Machine-learning estimates, not calculations

Q: What does ML-estimated r2SCAN+rVV10 give for the tetragonal MgAs4 (101)/tetragonal Si3Ge (110) [diamond structure (100)] interface?
A: The work of separation is 1.36 J/m^2.

Q: What does ML-estimated r2SCAN+rVV10 give for the hexagonal Er (10-10)/monoclinic CaAl4O7 (100) interface (remark: this method failed a lab check: work of separation)?
A: The work of separation is 1.82 J/m^2.

Q: What does ML-estimated r2SCAN+rVV10 give for the hexagonal MoP (0001)/monoclinic Pb2O3 (100) interface (remark: this method failed a lab check: work of separation)?
A: The work of separation is 3.39 J/m^2.

Task: estimate the ML-estimated r2SCAN+rVV10 result for P6/mmm ZrB2(0001) on Pm-3m SrMg(100).
Answer: work of separation 3.38 J/m^2

Q: What does ML-estimated r2SCAN+rVV10 give for the cubic ScS (100)/monoclinic ScNbO4 (110) interface (remark: this method failed a lab check: work of separation)?
A: The work of separation is 0.81 J/m^2.

Q: What does ML-estimated r2SCAN+rVV10 give for the cubic Ag (100)/cubic CoGa (110) interface?
A: The work of separation is 2.33 J/m^2.

Task: estimate the ML-estimated r2SCAN+rVV10 result for CuAu(101) on N-ended Ti3AlN(001) (antiperovskite structure) (remark: this method has passed no lab check, and failed one on pairs that react).
Answer: work of separation 2.47 J/m^2

Task: estimate the ML-estimated r2SCAN+rVV10 result for the hexagonal Tb (10-11)/cubic ZrRu (110) interface.
Answer: work of separation 3.06 J/m^2

Q: What does ML-estimated r2SCAN+rVV10 give for the cubic ZrW2 (110)/orthorhombic Na2PtO2 (001) interface (remark: this method failed a lab check: work of separation)?
A: The work of separation is 2.06 J/m^2.

Task: estimate the ML-estimated r2SCAN+rVV10 result for the Rh (111)/Mo2N (101) (anti-anatase type) interface (remark: this method has passed no lab check, and failed one on pairs that react).
Answer: work of separation 4.11 J/m^2

Task: estimate the ML-estimated r2SCAN+rVV10 result for the orthorhombic Ni2Si (100)/tetragonal K2PtCl4 (201) interface (remark: this method failed a lab check: work of separation).
Answer: work of separation 0.6 J/m^2

Q: What does ML-estimated r2SCAN+rVV10 give for the orthorhombic PtGe (101)/cubic TbMg (110) interface?
A: The work of separation is 3 J/m^2.

Task: estimate the ML-estimated r2SCAN+rVV10 result for the cubic Co (100)/tetragonal MnF2 (101) interface (remark: this method failed a lab check: work of separation).
Answer: work of separation 0.94 J/m^2

Task: estimate the ML-estimated r2SCAN+rVV10 result for the Sn (100)/Y2Si2O7 (110) (thortveitite type) interface (remark: this method failed a lab check: a work of adhesion's change between two substrates).
Answer: work of separation 0.48 J/m^2

Task: estimate the ML-estimated r2SCAN+rVV10 result for the trigonal MgBe2N2 (10-11)/cubic CsCl (100) interface.
Answer: work of separation 0.37 J/m^2

Q: What does ML-estimated r2SCAN+rVV10 give for the orthorhombic ZrO2 (110)/cubic KI (110) interface?
A: The work of separation is 0.68 J/m^2.